A fitted model's guesses for materials that may not exist

LaNbS4 in P1, No. 1 was studied in ML-r2SCAN+rVV10, where its ρ equals 4.20 g/cm3.
Si2Ni15Ge3Au6 in Cmmm, No. 65 was studied in ML-r2SCAN meta-GGA, where its Re(ε) at 633 nm equals -8.6.
Mg2Ir3Ga9 in Cmcm, No. 63 was studied in ML-r2SCAN meta-GGA, where its wavelength of the dip in R(λ) equals 552 nm.
Within ML-r2SCAN, against HSE06's band edges, a Cs atom occupying a Ca lattice site (Cs_Ca) in Ca2BaH2S2 in I4/mmm, No. 139 is found to have a depth of the deepest CTL from the closest band edge of 1.36 eV.